According to ML-r²SCAN+D4, Ac₃LuSe₉S₃ (Cmcm, #63) has a bulk modulus of 56 GPa.